* FeVTeO6 (space group C2/c): ML-r2SCAN formation energy -1.7 eV atom⁻¹
* amorphous Hf-Al-Zr-O (cation ratio Hf:Al:Zr = 56:25:19): ML-r²SCAN+rVV10 (remark: a learned potential made the glass) density ρ 7.5 g/cm^3
* CrNb3Te6 (space group P6322): ML-r2SCAN plasma frequency ω_p 1.3 eV
* ThMo6Se6Te2 (space group R-3), neutral Se vacancy, Se-rich: ML-r²SCAN+rVV10 defect formation energy 3.5 eV
* Pnma YCuS2(100) on I-42d CuAlTe2(103): ML-r²SCAN+rVV10 with HSE06 band edges ΔE_v (film relative to the substrate) -1.1 eV
* hexagonal Ru(10-10) contact to hexagonal ZnS(0001)A [4H polytype]: ML-r²SCAN+rVV10 with HSE06 band edges (remark: this method failed a lab check) Φ_Bn 1.8 eV
* NdCu3Tc4O12 (space group Im-3): ML-r2SCAN compression modulus 235 GPa
* C10H14MnN4O8(011) surface (space group P-1, #2): ML-r2SCAN surface energy σ 0.2 J m⁻²
* La3Mn2As4 (space group C2/m): ML-r²SCAN+rVV10 compression modulus 72 GPa
* Tl5Cu2Hg2Te4I3 (space group P32, #145): ML-HSE06 predicted band-gap energy 1.4 eV
* Zr2InSi2Ir2Au (space group P63/mmc): ML-r2SCAN predicted band-gap energy 0.0 eV
* AlGaSb (Al content 18.75%)/InAlAs (In content 6.25%) heterojunction (substrate: InAs(001)): ML-HSE06 with spin–orbit coupling (remark: this method failed a lab check) ΔE_v (first layer relative to the second layer) 0.8 eV
* NiSb2–CdSe(0001) interface: ML-r2SCAN areal energy density of the interface 0.7 J m⁻²
* Si2Sb2Te (space group P63/mmc, #194): ML-r²SCAN+rVV10 formation energy 0.1 eV atom⁻¹
* ThPd2Ge2(221) surface (space group P4332, #212): ML-PBEsol work function φ 4.0 eV
* CuPtF6 (space group Cc, #9), absolute temperature 300 K: ML-r2SCAN lattice contribution to thermal conductivity in the isotopically pure limit 2.9 W m⁻¹ K⁻¹
* AgPS2 (space group C2/c, #15): ML-r2SCAN clamped-ion dielectric permittivity ε(∞) 6.6
* Al3Sc(111) on top of NiSi2(110): ML-r²SCAN+rVV10 (remark: this method failed a lab check) interface separation energy 2.4 J m⁻²
* orthorhombic BeSiN2(010)/tetragonal Ba2ZnN2(001) interface: ML-r²SCAN+rVV10 (remark: this method failed a lab check) work of separation per unit area 1.5 J m⁻²
* Fm-3m NdN(100) on I4/mmm Sr2TiO4(001): ML-r²SCAN+rVV10 (remark: this method failed a lab check) work of separation per unit area 0.8 J m⁻²
* body-centered cubic V(110) contact to anti-K2NiF4-type Ca4Bi2O(001): ML-r²SCAN+rVV10 with HSE06 band edges (remark: this method failed a lab check) Φ_Bn 0.1 eV
* Ca3AuO4(001) surface (space group Cmmm, #65): ML-r²SCAN+rVV10 surface energy σ 0.9 J m⁻²
* Hf14Nb7Au3 (space group Pm-3, #200): ML-r2SCAN plasma frequency ω_p 2.3 eV
* GaAs/In0.875Ga0.125As0.125P0.875 on GaAs(001): ML-HSE06 with spin–orbit coupling (remark: this method failed a lab check) ΔE_v (first layer relative to the second layer) 0.2 eV